amorphous 38.7TiO2-32.3ZrO2-15.5Al2O3-13.5Nb2O5 (mol%) by ML-r2SCAN+rVV10 (remark: a learned potential made the glass) → mass density 4.41 g/cm^3
RbH2PO2 (Pnma), (101) surface by ML-r²SCAN → E_surf 0.14 J/m2
tetragonal SrMnRuAs2 (No. 119) by ML-r²SCAN → rigidity modulus 31.2 GPa
interface of In0.5625Ga0.4375As0.5625P0.4375 with In0.625Al0.375As0.4375P0.5625 on a (001) AlAs0.6875Sb0.3125 substrate by ML-HSE06+SOC (remark: this method failed a lab check) → E_v(first layer) - E_v(second layer) 0.25 eV
cubic Er3AlN (No. 221) by ML-r²SCAN → rigidity modulus 80 GPa
monoclinic C14H16CuN2O6 (31-1) (No. 14), from the bulk band edges by ML-r²SCAN → ionization potential 5.47 eV
interface of In0.1875Al0.8125As0.0625P0.9375 with AlGaAs (Al fraction 0.4375) on a (001) GaAs substrate by ML-HSE06+SOC (remark: this method failed a lab check) → E_v(first layer) - E_v(second layer) -0.58 eV
orthorhombic Sr3In2O5Cl2 (No. 35) by ML-r²SCAN → high-frequency relative permittivity 3.55
interface of Zn0.8125Hg0.1875S0.0625Se0.9375 with Al0.75Ga0.25As0.9375Sb0.0625 on a (110) Ge substrate by ML-HSE06+SOC (remark: this method failed a lab check) → E_v(first layer) - E_v(second layer) -0.51 eV
rhombohedral KInO2 (10-11) (No. 166) by ML-r2SCAN+rVV10 → E_surf 1.03 J/m2
triclinic Rb2Cu(H2P2O7)2·2H2O (001) (No. 2), from the bulk band edges by ML-HSE06 → ionization potential 7.77 eV
1L-BiOI/WSi2(110) interface by ML-r2SCAN+rVV10 with HSE06 band edges (remark: this method failed a lab check) → Φ_Bn -0.58 eV
monoclinic BaAu2F8 (001) (No. 12), from the bulk band edges by ML-HSE06 → ionization potential 9.77 eV
CdFeTeS (R3m), (11-20) surface, from the bulk band edges by ML-r²SCAN → ionization potential 4.94 eV
PtO(OH) (P21/c) by ML-r2SCAN+U (remark: without LO-TO splitting) → highest optical phonon frequency at Γ 2876 cm-1
Sc2SbSe (P4/mmm), (001) surface by ML-RPBE → RPBE adsorption energy of OH -0.85 eV